According to ML-r2SCAN+rVV10 with HSE06 band edges, platinum (001) on calcium titanate (001) has an electron barrier of 0.82 eV. According to ML-r2SCAN+rVV10 with HSE06 band edges, barium (110) on lanthanum indate (100) has an electron barrier of 0.61 eV. According to ML-r2SCAN+rVV10 with HSE06 band edges, rhodium (111) on tantalum(V) nitride (110) has an electron barrier of 0.74 eV. According to ML-r2SCAN+rVV10 with HSE06 band edges, indium (101) on lanthanum indate (100) has an electron barrier of 1.23 eV. At the ML-r2SCAN+rVV10 with HSE06 band edges level, potassium (110) on yttrium oxide (110) shows an electron barrier of 1.37 eV. At the ML-r2SCAN+rVV10 with HSE06 band edges level, W(110) on YPO4(100) (zircon structure) shows an electron barrier of 3.44 eV. According to ML-r2SCAN+rVV10 with HSE06 band edges, lanthanum (111) on indium tantalate (010) has an electron barrier of 1.11 eV. According to ML-r2SCAN+rVV10 with HSE06 band edges, ruthenium aluminide (110) on lead fluoride (111) has an electron barrier of 2.31 eV.